Read every value below as a machine-learned estimate of what the stated method would give, not as a calculation or measurement. Some random noise has been added.

What does ML-predicted r2SCAN meta-GGA give for the interface segregation energy (lowest-energy interface site minus semiconductor bulk site) of Ru at an interstitial site at the plane of contact between Ir2Si (Co2Si type) and SiGe (100) (remark: an idealized interface)? -2.2 eV.
Estimated bulk-to-interface segregation energy for a substitutional P atom at the interface of Zr3Cu4Si2 (relaxed from COD 1539121) on Si (110) (remark: an idealized interface) (ML-predicted r2SCAN meta-GGA): about -0.78 eV.
Within the ML-predicted r2SCAN meta-GGA approximation, the segregation energy per atom (most stable interface position minus a position inside the semiconductor) for the Si-on-Ge substitution where YB2 meets Ge (100) (remark: an idealized interface) takes the value 0.0 eV.
For the Zr2Si/Ge (100) interface with a substitutional In atom (remark: an idealized interface), the segregation energy (dopant energy at the best interface site minus that inside the semiconductor) at the ML-predicted r2SCAN meta-GGA level of theory is about -0.79 eV.
Q: What is the ML-predicted r2SCAN meta-GGA segregation energy per atom (most stable interface position minus a position inside the semiconductor) for one Ag atom in an interstitial position at the interface of a-Sc0.6La0.4O1.5 on Si (100) (remark: an idealized interface; a learned potential made the glass)? A: -1.3 eV.
